Machine-learning estimates, not calculations

I4/mcm SrS$_2$(001)/Pa$\bar{3}$ ZnSe$_2$(100)
functional: ML-predicted r2SCAN+rVV10
W$_{sep}$: 0.7 J/m^2

Fd$\bar{3}$m NdPt$_2$(110)/R$\bar{3}$m Sb(0001)
functional: ML-predicted r2SCAN+rVV10
W$_{sep}$: 1.6 J/m^2

Pbcn Mo$_2$C(010)/I4/mcm KInTe$_2$(110)
functional: ML-predicted r2SCAN+rVV10
remark: this method failed a lab check: work of separation
W$_{sep}$: 1.8 J/m^2

R$\bar{3}$m Bi$_2$GeTe$_4$(0001)/F$\bar{4}$3m GaSb(111)A
functional: ML-predicted r2SCAN+rVV10
W$_{sep}$: 0.4 J/m^2

Fm$\bar{3}$m VN(100)/C2/c SrAl$_4$O$_7$(100)
functional: ML-predicted r2SCAN+rVV10
remark: this method failed a lab check: work of separation
W$_{sep}$: 0.8 J/m^2

Pm$\bar{3}$m TiRe(100)/P4/nmm LaSF(001)
functional: ML-predicted r2SCAN+rVV10
remark: this method failed a lab check: work of separation
W$_{sep}$: 1.9 J/m^2

I4/mmm Pt2Si(112) on R-3m LiRhO2(10-14)
functional: ML-predicted r2SCAN+rVV10
remark: this method failed a lab check: work of separation
W$_{sep}$: 2 J/m^2

film of AgMg(110) on N-terminated ε-TaN-structured TaN(11$\bar{2}$1)
functional: ML-predicted r2SCAN+rVV10
remark: this method has passed no lab check, and failed one on pairs that react
W$_{sep}$: 2 J/m^2

R-3 Pd20Te7(01-12) on I-42m Ag2ZnSnS4(110)
functional: ML-predicted r2SCAN+rVV10
remark: this method failed a lab check: work of separation
W$_{sep}$: 1.3 J/m^2

Cmc2$_1$ WP$_2$(111)/P$\bar{3}$m1 TiTe$_2$(0001)
functional: ML-predicted r2SCAN+rVV10
W$_{sep}$: 0.6 J/m^2

P-3m1 Er2O2Se(0001) on Cmc21 Rb2S3(110)
functional: ML-predicted r2SCAN+rVV10
W$_{sep}$: 0.3 J/m^2

P$\bar{4}$m2 Ga$_2$AsP(100) [zincblende (110)]/F$\bar{4}$3m YNiSb(110)
functional: ML-predicted r2SCAN+rVV10
W$_{sep}$: 1.5 J/m^2

Cr(110) on CaSnO3(001) (orthorhombic perovskite structure)
functional: ML-predicted r2SCAN+rVV10
remark: this method failed a lab check: a work of adhesion's change between two substrates
W$_{sep}$: 3.2 J/m^2

P$\bar{3}$m1 TiS$_2$(0001)/Fm$\bar{3}$m NaBr(100)
functional: ML-predicted r2SCAN+rVV10
W$_{sep}$: 0.2 J/m^2

P21/c TlAsS2(001) on P21/c Ba2TiO4(001)
functional: ML-predicted r2SCAN+rVV10
W$_{sep}$: 0.6 J/m^2

Fm-3m Pt(111) on P-31m InSiTe3(0001)
functional: ML-predicted r2SCAN+rVV10
remark: this method failed a lab check: work of separation
W$_{sep}$: 1.3 J/m^2

I4/mmm TiH$_2$(112)/Ia$\bar{3}$ Y$_2$O$_3$(110)
functional: ML-predicted r2SCAN+rVV10
remark: this method failed a lab check: work of separation
W$_{sep}$: 1.6 J/m^2

P4/mcc NbTe$_4$(100)/Ibam Ba$_2$ZnAs$_2$(010)
functional: ML-predicted r2SCAN+rVV10
remark: this method failed a lab check: work of separation
W$_{sep}$: 0.7 J/m^2

P6$_3$/mmc Hf(10$\bar{1}$1)/Fd$\bar{3}$m LiZn(111)
functional: ML-predicted r2SCAN+rVV10
W$_{sep}$: 2.1 J/m^2

R-3 Pd20Te7(11-20) on P4/mbm Hf3Si2(100)
functional: ML-predicted r2SCAN+rVV10
W$_{sep}$: 4.1 J/m^2

Pbam Ru5Si3(110) on Fm-3m Pt(110)
functional: ML-predicted r2SCAN+rVV10
W$_{sep}$: 5.1 J/m^2

Fm$\bar{3}$m Rh(100)/Fm$\bar{3}$m LaS(100)
functional: ML-predicted r2SCAN+rVV10
W$_{sep}$: 2.9 J/m^2

Cmc2$_1$ MoP$_2$(010)/Imm2 SrSi$_6$N$_8$(010)
functional: ML-predicted r2SCAN+rVV10
remark: this method failed a lab check: work of separation
W$_{sep}$: 1.2 J/m^2

Cmcm CaSO4(001) on P63mc AlN(10-10)
functional: ML-predicted r2SCAN+rVV10
W$_{sep}$: 0.8 J/m^2